Properties predicted by machine learning:

We ran ML-r²SCAN with HSE06 band edges on the ZnO(000-1)/MoPt2Si3 interface (remark: this method failed a lab check) and found that its Ec − EF at the interface is 0.25 eV.
When the (001) face of Pd4Ag3Au5 intermetallic (Cm, monoclinic) is calculated with ML-BEEF-vdW, on RPBE's structures, the BEEF-vdW adsorption energy of OOH is 4.18 eV.
When Pt(001) in contact with Ni2Si(100) (Co2Si type) is calculated with ML-r²SCAN+rVV10 (remark: this method failed a lab check), the ideal work of separation is 4.16 J/m2.
When perovskite CaSnO3(010) grown on bcc Mo(100) is calculated with ML-r²SCAN+rVV10 (remark: this method failed a lab check), the ideal work of separation is 3.46 J/m2.
We ran ML-r²SCAN+U+rVV10 on copper zinc nickel oxide (Cu2ZnNiO5) (P-1, triclinic) and found that its CBM effective mass is 1.68 m0.
We ran ML-DFT (r2SCAN) on the (111) face of TiNbCo4 intermetallic (F-43m, cubic) and found that its work function is 4.16 eV.
We ran ML-DFT (r2SCAN) on amorphous magnesium tantalum yttrium oxide (Ta/(Mg+Ta+Y) = 0.33, Y/(Mg+Ta+Y) = 0.29) (remark: a learned potential made the glass) and found that its formation energy is -3.14 eV atom⁻¹.
We ran ML-DFT (r2SCAN) on the (101) face of lithium cadmium gallium sulfide (LiCdGaS3) (C222_1, orthorhombic) and found that its E_vac − E_VBM is 6.38 eV.
We ran ML-DFT-PBEsol on the (110) surface of Ti4Sb2N (I4/mmm) and found that its work function is 3.63 eV.
We ran ML-r²SCAN+rVV10 on the (213) face of magnesium beryllium sulfide (MgBe4S5) (I-4, tetragonal) and found that its E_vac − E_VBM is 6.62 eV.
When NaKTiF6 (P312) is calculated with ML-DFT (r2SCAN), the effective mass of holes is 34 m0.
When amorphous Se-Ge-As (35 at.% Ge and 16 at.% As, balance Se) is calculated with an ML model of a learned potential, the density is 4.47 g cm⁻³.
When DyOCl (Pmmn, orthorhombic) is calculated with ML-r²SCAN+rVV10, the bulk modulus B is 40.5 GPa.
When Zr6C5O(10-1) surface (C2/m, monoclinic) is calculated with ML-DFT (r2SCAN), the work function is 3.16 eV.
We ran ML-hybrid DFT (HSE06) on sodium chromium vanadium oxide (NaCrV2O7) (C2, monoclinic) and found that its ion-clamped dielectric constant is 4.15.
We ran ML-DFT (r2SCAN) on tin fluoride (SnF4) (P2_12_12_1, orthorhombic) (remark: without LO-TO splitting) and found that its highest Γ-point phonon frequency is 681 cm-1.
When Ni(111) on KCl(001) (rock salt structure) is calculated with ML-r²SCAN+rVV10 (remark: this method failed a lab check), the ideal work of separation is 0.45 J/m2.
When sodium yttrium scandium sulfide (Na3YSc2S6) (C2/m, monoclinic) is calculated with ML-r²SCAN and r²SCAN+rVV10, the total (electronic + ionic) dielectric constant is 13.6.
We ran ML-DFT (r2SCAN) on the ZnSe(001)/Mo5Si3 interface and found that its energy per unit interface area is 1.67 J/m2.
We ran ML-DFT (r2SCAN) on the neutral Va_Au defect in V4Cu2Rh5Au3 intermetallic (P2/m, monoclinic) (Au-rich) and found that its ΔEf is 1.04 eV.
We ran ML-DFT (r2SCAN) on ZnBaAsF (P4/nmm, tetragonal) (remark: without LO-TO splitting) and found that its highest Γ-point phonon frequency is 266 cm-1.
We ran ML-r²SCAN+rVV10 on ZnMgTeSe(11-20) surface (R3m, rhombohedral) and found that its γ_surf is 0.50 J/m2.
We ran ML-r²SCAN+U and HSE06 on NbMnLiOF6 (C2/c, monoclinic) and found that its ion-clamped dielectric constant is 2.44.
We ran ML-HSE06 + spin-orbit coupling on a GaSb/CdS0.875Te0.125 heterostructure, (001) orientation, at the in-plane lattice constant of In0.125Al0.875Sb (remark: this method failed a lab check) and found that its conduction band lineup (CdS0.875Te0.125 measured from GaSb) is -0.43 eV.